# Approximate values from a learned model for known or invented materials (not calculations)

With ML-r2SCAN+U, we obtain for CoAs2O6 in C2/c an estimated dE_g^dir/d ln V of 0.47 eV. Calculations on an In0.3125Ga0.6875As0.3125Sb0.6875/In0.6875Al0.3125As0.6875P0.3125 heterostructure, coherently strained to (001)-oriented Ga0.8125Al0.1875P with ML-HSE06+SOC yield an estimated Eg(In0.6875Al0.3125As0.6875P0.3125) of 1.11 eV. With ML-r2SCAN, we obtain for Zr2MnAl3Ni6Pt4 in Cm a mass per unit volume of 10.9 g/cm^3. With ML-r2SCAN, we obtain for ZnFeNiPd in I4/mmm a mean imaginary part of the interband dielectric function from 800 to 2500 nm of 24.1. With ML-r2SCAN, we obtain for MgSi2Zn5 in Immm a spectral reflectance R(λ) at 550 nm of 61.8 %. With ML-r2SCAN, we obtain for the (10-1) VSbO5 surface in P2/c a height of occupied surface states above the valence-band maximum (VBM) of 0.434 eV. With ML-r2SCAN, we obtain for Sc2ZrSb3 in P-3m1 an interband part of Im ε(ω) at a photon energy of 0.75 eV of 15.8. Calculations on Ni3AuZn4Te8 in P1 with ML-r2SCAN+rVV10 yield a cohesion energy of 3.07 eV atom⁻¹.